Provenance: each value below was estimated by a machine-learned model emulating the named method, and none was calculated or measured. Some random noise has been added.

The ML-predicted r²SCAN interface segregation energy for tellurium on a host lattice site at the interface of Si(111) with an overlayer of Zr₂Si (remark: an idealized interface) is -1.6 eV.
Next is the antimony-on-Si substitution at the boundary between Si(110) and a film of V₃Si (remark: an idealized interface), where ML-predicted r²SCAN puts the solute segregation energy (energy with the dopant at its preferred interface site less that with it in the semiconductor) at -0.5 eV.
Within ML-predicted r²SCAN, the interfacial segregation energy (energy at the preferred interface site, taking the semiconductor interior as zero) for the V (bcc)/SiGe(110) interface with an interstitial zirconium atom (remark: an idealized interface) comes to about -3.3 eV.
Next is an interface between CoSi and Si(110) containing substitutional sulfur (remark: an idealized interface), where ML-predicted r²SCAN puts the segregation energy (dopant energy at the best interface site minus that inside the semiconductor) at -2.85 eV.
For a system consisting of the WC (WC type)/Si(100) interface with the germanium-on-Si substitution (remark: an idealized interface), the ML-predicted r²SCAN dopant segregation energy (positive if the dopant prefers the semiconductor interior to every interface site) is 0.07 eV.
Within ML-predicted r²SCAN, the dopant segregation energy for the beryllium-on-Si substitution at the interface of Si(110) with an overlayer of TiN (remark: an idealized interface) comes to -1.92 eV.
With exchange and correlation described by ML-predicted r²SCAN, the segregation energy per atom (most stable interface position minus a position inside the semiconductor) for the Ga_Si substitutional defect at the interface of Mo₃Ga on Si(100) (remark: an idealized interface) is about -0.9 eV.
With exchange and correlation described by ML-predicted r²SCAN, the interfacial segregation energy for interstitial ruthenium at the plane of contact between Sb (arsenic type) and Si(110) (remark: an idealized interface) is -0.5 eV.
For the zirconium interstitial at the junction of amorphous La₀.₉Ga₀.₁O₁.₅ and SiGe(100) (remark: an idealized interface; a learned potential made the glass), the segregation energy (energy change on moving the dopant from inside the semiconductor to its most stable interface site) expected from ML-predicted r²SCAN is about -5.1 eV.
With the ML-predicted r²SCAN functional, the interfacial segregation energy (energy at the preferred interface site, taking the semiconductor interior as zero) for substitutional tin at an interface site in the Re (hcp)/Ge(100) stack (remark: an idealized interface) works out to -0.3 eV.
We consider a single hafnium interstitial at the junction of VSi₂ and Si(110) (remark: an idealized interface), for which the ML-predicted r²SCAN segregation energy (minimum dopant energy over interface sites minus its energy within the semiconductor) is -3.0 eV.
For reference, the ML-predicted r²SCAN bulk-to-interface transfer energy (dopant energy at the best interface site minus that in the semiconductor) for an extra lithium atom between lattice sites at the interface that Si(100) forms with amorphous Ho₂Si₂O₇ (remark: an idealized interface; a learned potential made the glass) is about -3.14 eV.
Going by ML-predicted r²SCAN, the segregation energy (best interface site versus semiconductor bulk, negative values favour pile-up) for sulfur at a site normally held by Si at the interface between Ti (hcp) and Si(110) (remark: an idealized interface) should be about -3.35 eV.
With exchange and correlation described by ML-predicted r²SCAN, the dopant segregation energy (best interface site relative to the semiconductor interior, negative if the interface is preferred) for the Na/Si(110) heterointerface hosting the platinum interstitial (remark: an idealized interface) is -2.2 eV.
